Approximate values: calculated results with some random noise added.

Approximate r2SCAN meta-GGA predicts the (0/-) level relative to the valence band maximum for B on Ga's site next to a vacancy of Ga in wurtzite GaN (P63mc) (remark: B_Ga–v_Ga can rearrange into a lower defect) to be 1.03 eV.
With the approximate r2SCAN meta-GGA functional, the (4+/2+) level relative to the valence band maximum for C on O's site next to C on O's site in bixbyite In2O3 (Ia-3) (remark: a level of C_O–C_O may be missing) works out to 1.2 eV.
The approximate PBE0 data give the (2+/+) level relative to the valence band maximum for Ga on Mg's site next to N on O's site in MgO (Fm-3m) as about 0.20 eV.
Within the approximate HSE06 hybrid DFT approximation, the (4+/2+) level relative to the valence band maximum for a complex of aluminum on the gallium site and nitrogen on the oxygen site (Al_Ga–N_O) in IGZO (No. 10, ordered alloy) (remark: Al_Ga–N_O(+4) has rearranged away from the named sites; Al_Ga–N_O(+4) may not be converged) takes the value 1.0 eV.
If approximate r2SCAN meta-GGA is used for a complex of aluminum at a substitutional site and oxygen at a substitutional site (Al_C–O_C) in diamond (carbon) (remark: Al_C–O_C(-3) may not be converged; at or just beyond a band edge in HSE06), the resulting (2-/3-) level relative to the valence band maximum is 5.21 eV.
Turning to C on Si's site next to interstitial F in 4H-SiC (P63mc) (remark: the host may rearrange around C_Si–F_i(+1); C_Si–F_i can rearrange into a lower defect), the approximate HSE06 hybrid DFT (+/-) level relative to the valence band maximum amounts to 1.9 eV.
With approximate HSE06 hybrid DFT, the (0/-) level relative to the valence band maximum for a complex of chlorine on the carbon site and phosphorus on the carbon site (Cl_C–P_C) in 4H-silicon carbide (No. 186) is about 3.1 eV.
What does approximate PBE0 give for the (-/3-) level relative to the valence band maximum of a complex of lanthanum on the hafnium site and an oxygen monovacancy (La_Hf–V_O) in polar orthorhombic hafnium oxide (No. 29)? 5.6 eV.
Note on an aluminum–nitrogen divacancy (V_Al–V_N) in 2H-aluminum nitride: (2+/+) level relative to the valence band maximum with approximate HSE06 hybrid DFT is 0.48 eV.
In approximate HSE06 hybrid DFT, the (+/0) level relative to the valence band maximum associated with C on S's site next to Cl on S's site in 2H-MoS2 (P63/mmc) is about 0.3 eV.
